Estimates, from a fitted model

The ML-estimated band gap energy of Cd3Se4Tl2 (room temperature) is 1.3 electron volts.
The ML-estimated room-temperature thermal conductivity of ScAgSe2 (room temperature) is 1.77 W/(m K).